ML estimates for real and hypothetical materials (not first-principles results)

- amorphous C50Si50 oxide: ML-r2SCAN+rVV10 (remark: a learned potential made the glass) mean bond distance 1.551 angstrom
- cubic Cd₂Ru₂S₇ (Fd3̄m): ML-r2SCAN volume 18.5 Å^3/atom
- Ba4Ca6Mg3P12 (P3m1): ML-r2SCAN+rVV10 average acoustic velocity 3.60 km s⁻¹
- tetragonal ordered SrI₀.₅Cl₁.₅ (P4̄m2): ML-r2SCAN + SOC conduction band spin-splitting energy 0.0 meV
- TiV5W4 (Pn-3m): ML-r2SCAN reflectance dip wavelength 441 nm
- orthorhombic LaCr₂Ni₂ (I222): ML-r2SCAN reflectance dip wavelength 473 nm
- monoclinic Ba₄GaI₃ (P2/c): ML-r2SCAN+rVV10 volume 44.2 Å^3/atom
- triclinic Pd₂Sn₄Nb₂O₁₃ (P1): ML-r2SCANh density 6.69 g/cm3
- Ca3Au2Ga9 (Immm): ML-r2SCAN Im ε_inter at ħω = 0.75 eV 46.0
- Ca6Y3MgGa7Fe7 (Cmmm): ML-r2SCAN optical dielectric constant (imaginary part, 633 nm) 16.2
- monoclinic ordered CoGa₀.₈Al₀.₂ (P2₁/c): ML-r2SCAN DOS at EF 0.281 per eV per atom
- tetragonal Ba₂ZrSe₄O₄ (P4̄2₁m): ML-r2SCAN+rVV10 and r2SCAN 11 component of the elastic stiffness tensor in Voigt notation 96 GPa